A fitted model's guesses for real and hypothetical materials (not simulated directly).

ML-r²SCAN+rVV10 gives CuAlGeSe4 (space group I-4) (remark: without LO-TO splitting) an ω_max(Γ) of 361 cm⁻¹.

ML-r2SCAN meta-GGA predicts that the (0001) surface of ScCr6Ge6 (space group P6/mmm) has a r²SCAN adsorption energy of H₂O of -0.81 eV.

ML-HSE06+SOC gives the GaAsP (18.75% P)/InAlAs (12.5% In) interface on In₀.₄₃₇₅Ga₀.₅₆₂₅As(001) (remark: this method failed a lab check) a valence band offset (GaAs₀.₈₁₂₅P₀.₁₈₇₅ relative to In₀.₁₂₅Al₀.₈₇₅As) of 0.51 eV.

ML-r2SCAN meta-GGA predicts that Lu and As on each other's sites in LuAsO4 (space group I41/amd) (charge: 0) has an energy cost of swapping two nearby atoms of 6.73 eV.

ML-r²SCAN+rVV10 predicts that non-crystalline In–Ge–Sb–Te (27 at.% In, 44 at.% Ge, 6 at.% Sb and 23 at.% Te) (remark: a learned potential made the glass) has a formation energy E_f of -0.01 eV atom⁻¹.

ML-r²SCAN+rVV10 predicts that Hf(0001) on ZrN(001) (rock salt structure) (remark: this method failed a lab check) has a separation work of 3.04 J/m².

ML-HSE06 hybrid DFT gives Sb₃V₁₆O₃₂ (space group P1) a predicted Eg of 1.27 eV.

ML-r2SCAN meta-GGA predicts that a neutral N vacancy in SrHf4N6 (space group Cmmm) (N-rich) has an energy of formation of 3.09 eV.

ML-r²SCAN+rVV10 gives hexagonal perovskite Ba₅Ta₄O₁₅(0001) with a hexagonal YGa₂(10-11) overlayer (remark: this method failed a lab check) an ideal work of separation (W_sep) of 0.79 J/m².

ML-r²SCANh gives Rb₃Tl₃V₂O₈ (space group P-42m) a high-frequency dielectric constant ε∞ of 3.49.

ML-r2SCAN meta-GGA predicts that Sr₄EuNi₃Ge₇ (space group R-3m) has a K0 of 63 GPa.

ML-PBEsol+U gives CoMo₂Sb₂O₁₀ (space group C2/c) a high-frequency dielectric constant ε∞ of 5.50.

ML-r2SCAN meta-GGA gives the HfH₂/AlN(0001) metal-semiconductor junction an interface energy of 2.05 J/m².

ML-r²SCAN+rVV10 predicts that In₂SnSe (space group I-42d) has a shear modulus of elasticity of 17.0 GPa.

ML-HSE06 hybrid DFT predicts that CaAc₂B₁₀O₁₉ (space group C2) has a predicted Eg of 7.34 eV.

ML-r²SCAN+rVV10 predicts that bilayer ThTe₃ (remark: this method failed a lab check) has a work of adhesion (Wad) of 0.294 J/m².